Rough figures, taken from calculations and perturbed at random

Crystal; Space group; System; Functional; Remark; Result
baddeleyite-type HfO2; -; Si substituting for Hf complexed with Al substituting for Hf; approximate DFT-HSE06; the host may rearrange around Al_Hf–Si_Hf(+1); complex binding energy for Al_Hf[0] + Si_Hf[+] → (Al_Hf–Si_Hf)[+] (isolated defects minus complex) 0.6 eV
4H-SiC; -; Mg substituting for Si complexed with Cl substituting for C; approximate DFT-HSE06; -; complex binding energy for neutral pair from neutral constituents (isolated defects minus complex) 6.6 eV
corundum (Al2O3); -; O vacancy complexed with C substituting for Al; approximate DFT-HSE06; C_Al–v_O can rearrange into a lower defect; complex binding energy for C_Al[+] + V_O[0] → (C_Al–V_O)[+] (isolated defects minus complex) 2.16 eV
wurtzite GaN; -; Mn substituting for Ga complexed with B substituting for Ga; approximate DFT-HSE06; -; complex binding energy for B_Ga[0] + Mn_Ga[-] → (B_Ga–Mn_Ga)[-] (isolated defects minus complex) 0.06 eV
c-Si; -; substitutional Zn complexed with substitutional As; approximate DFT-HSE06; -; complex binding energy for As_Si[+] + Zn_Si[-] → (As_Si–Zn_Si)[0] (isolated defects minus complex) 1.1 eV
ZnGaInO4; P2/m, No. 10; O self-interstitial complexed with Si substituting for Ga, ordered alloy phase; approximate DFT-HSE06; -; complex binding energy for n-type limit, EF = Ec (isolated defects minus complex) 1.38 eV
ordered Hf0.5Zr0.5O2; Pc, No. 7; La substituting for Zr complexed with La substituting for Hf, ordered alloy phase; approximate DFT-HSE06; -; complex binding energy for La_Hf[0] + La_Zr[0] → (La_Hf–La_Zr)[0] (isolated defects minus complex) 1.31 eV
rhombohedral AlLaO3; R-3c, No. 167; Sr substituting for La complexed with Hf substituting for Al; approximate DFT-HSE06; -; complex binding energy for Hf_Al[+] + Sr_La[0] → (Hf_Al–Sr_La)[+] (isolated defects minus complex) 0.47 eV